## Ti6V2B6OsRu15 [P-3m1]
ML-DFT-r2SCAN results
formation energy per atom: -0.63 eV/atom